The (010) surface of Sb3AsO6 (space group Pc) (from the bulk band edges) was studied in ML-HSE06 hybrid DFT, where its IP equals 6.34 eV.
An O_{i} center in Mo2SrO6 (space group P-31m) was studied in ML-HSE06 hybrid DFT (remark: further charges may be stable), where its ε(0/+) − E_v equals 0.67 eV.
the amorphous P0.9Al0.1O2.4/4H-SiC heterojunction was studied in ML-r²SCAN with hybrid band edges (remark: a learned potential made the glass; this method failed a lab check), where its conduction-band edge of P0.9Al0.1O2.4 above that of 4H-SiC equals 4.55 eV.
Within ML-r²SCAN with HSE06 band edges, Li vacancy in LiGaAs2O7 (space group C2) (remark: further charges may be stable) is found to have an ε(0/+) − E_v of 0.63 eV.
Within ML-HSE06 on a learned potential's paths, interstitial magnesium diffusion in Al6MgSiAs8 (space group P-42_1m) (ion charge: 2, path: the easiest) is found to have a migration barrier of 0.69 eV.
C12H10Li2O6(40-3) surface (space group C2/c) (from the bulk band edges) was studied in ML-HSE06 hybrid DFT, where its IP equals 6.27 eV.
BaPd(111) [Cmcm] on a BiNbO4(010) [Pnna] substrate was studied in ML-r²SCAN+rVV10 (remark: this method failed a lab check), where its work of separation W_sep equals 1.65 J/m2.
Hf5Ti2KN8 (space group R-3m) was studied in ML-r2SCAN meta-GGA, where its formation energy per atom equals -1.78 eV atom⁻¹.
amorphous SiO2/HfO2 with a mixed-oxide dipole layer (50% Tb, 50% Zr) was studied in ML-r2SCAN meta-GGA (remark: a learned potential made the glass; this method failed a lab check; the HfO2 is largely crystalline), where its threshold voltage shift equals -0.247 V.
RbLaO2(10-14) [R-3m] on a Ta3N5(001) [Cmcm] substrate was studied in ML-r²SCAN+rVV10 with HSE06 band edges, where its valence-band edge of RbLaO2 above that of Ta3N5 equals -1.72 eV.
The (112) surface of MnSiB (space group I4mm) (from the bulk band edges) was studied in ML-r2SCAN meta-GGA, where its IP equals 4.85 eV.
Within ML-r²SCAN+rVV10, amorphous Si62Mg17Y11Al10 oxynitride with 23% N (remark: a learned potential made the glass) is found to have an energy of formation from the elements of -2.63 eV atom⁻¹.